ML estimates for possibly hypothetical materials (not first-principles results)

ML-r²SCAN+rVV10 gives In4SbP3 in Amm2 an unscreened plasma frequency of 1.08 eV. ML-r²SCAN+rVV10 gives BaLaIr2Si2 in P4mm, tetragonal an unscreened plasma frequency of 2.85 eV. ML-r2SCAN gives Fe3CsAs8 in P2/m an unscreened plasma frequency of 1.55 eV. ML-r2SCAN predicts that Ti2Al2Cr2Ru4W7 in Cmm2, orthorhombic has an unscreened plasma frequency of 3.11 eV. ML-r2SCAN predicts that Sr2MgSc2Ag2Pb in P1, triclinic has an unscreened plasma frequency of 1.98 eV. ML-r2SCAN predicts that AlZn9Ga4Ir9Pd in P3m1, trigonal has an unscreened plasma frequency of 5.05 eV. ML-r2SCAN gives Zn6Al in P4/nbm, tetragonal an unscreened plasma frequency of 7.82 eV. ML-r2SCAN gives Sn6S in P-31c, trigonal an unscreened plasma frequency of 1.34 eV. ML-r2SCAN gives Y2Zn4GaAl3 in P-4m2, tetragonal an unscreened plasma frequency of 4.87 eV. ML-r2SCAN gives Sc15Al2Zn14Cu2Os3 in Pm an unscreened plasma frequency of 2.17 eV. ML-r2SCAN predicts that ScFe6Si6 in P6/mmm, hexagonal has an unscreened plasma frequency of 1.87 eV. ML-r2SCAN predicts that Sr2Al4InCu3Pt9 in P-4m2, tetragonal has an unscreened plasma frequency of 4.22 eV. ML-r²SCAN+rVV10 predicts that Ba6Sn2OS in Pmm2, orthorhombic has an unscreened plasma frequency of 0.29 eV. ML-r²SCAN+rVV10 gives CaIn2SnSe4 in P2/m, monoclinic an unscreened plasma frequency of 2.29 eV. ML-r2SCAN gives Mg2Ni2Ge in Immm, orthorhombic an unscreened plasma frequency of 5.64 eV. ML-r2SCAN predicts that Ca3Sc2Pd2CuAl in C2/m, monoclinic has an unscreened plasma frequency of 2.63 eV. ML-r2SCAN predicts that BaLa3Hf4Mn4 in Cmme, orthorhombic has an unscreened plasma frequency of 2.01 eV. ML-r2SCAN predicts that Mn3FeIr4 in Pmmm has an unscreened plasma frequency of 4.03 eV. ML-r2SCAN gives Ga9Zn2V in P4/mmm an unscreened plasma frequency of 5.33 eV. ML-r²SCAN+rVV10 gives Pd5IrTe12 in C2/m, monoclinic an unscreened plasma frequency of 3.19 eV. ML-r2SCAN predicts that Mg2Rh5AlBi2 in P4/mbm has an unscreened plasma frequency of 3.52 eV. ML-r2SCAN gives SrAu12 in I4/mmm, tetragonal an unscreened plasma frequency of 5.23 eV. ML-r2SCAN gives Zr4ScInTe9Pd9 in P4/mmm, tetragonal an unscreened plasma frequency of 1.69 eV. ML-r2SCAN predicts that MgTi5NbZn9Au in Fdd2 has an unscreened plasma frequency of 2.30 eV.